compound, symmetry, system, method, WF [eV]
(110)-oriented TaTc surface, Pm-3m, -, ML-r2SCAN meta-GGA, 4.68
(0001)-oriented SbSn6Te8 surface, R-3, -, ML-r²SCAN+rVV10, 4.97
(010)-oriented Ca2Ir2InSn3 surface, Cm, -, ML-r2SCAN meta-GGA, 3.95
(013)-oriented Ba3Pt2Si2 surface, Immm, -, ML-r2SCAN meta-GGA, 2.37
(111)-oriented ScH2 surface, Fm-3m, -, ML-r2SCAN meta-GGA, 3.14
(110)-oriented Sc4AuC2 surface, Cmcm, -, ML-r2SCAN meta-GGA, 3.19
(10-14)-oriented Sc4Ag3Ga surface, R-3m, -, ML-r2SCAN meta-GGA, 3.43
(113)-oriented Sr2Zn3In surface, Fmmm, -, ML-r²SCAN+rVV10, 3.22
(112)-oriented BiScO2 surface, Cmcm, -, ML-r²SCAN+rVV10, 3.82
(111)-oriented Sr2Al2SiPd6Ru2 surface, Pmm2, -, ML-r2SCAN meta-GGA, 3.66
(10-13)-oriented Ti9O2Sc4 surface, P-3c1, -, ML-r2SCAN meta-GGA, 3.52
La2TaAlCoRu3, Pmm2, (001) surface, ML-r2SCAN meta-GGA, 2.50